Properties predicted by machine learning for known or invented materials:

With ML-r2SCAN meta-GGA, we obtain for monoclinic Ta₆Ni₂₇W₈C₉N₉ (Pm) a C66 of 120.0 GPa. With ML-r2SCAN meta-GGA, we obtain for Sr2ZnPd3Ge4 (P-4m2) a C66 of 23.3 GPa. Calculations on orthorhombic Y₄Ti₃Se (Cmmm) with ML-r²SCAN+rVV10 yield a C66 of 31.7 GPa. With ML-r²SCAN+rVV10, we obtain for orthorhombic N₄H₂₀B₂₀Te₄ (Pmn2₁) a C66 of 12.4 GPa. Calculations on triclinic RuFeCu₂ (P1) with ML-r2SCAN meta-GGA yield a C66 of 77.2 GPa. Calculations on orthorhombic LiV₃(MnO₄)₃ (Ima2) with ML-r²SCAN+U yield a C66 of 60.5 GPa. With ML-r2SCAN meta-GGA, we obtain for monoclinic La₂P₂O₇F₂ (C2/m) a C66 of 25.5 GPa. Calculations on orthorhombic NdSrCuSi₃ (Fmmm) with ML-r2SCAN meta-GGA yield a C66 of 55.8 GPa.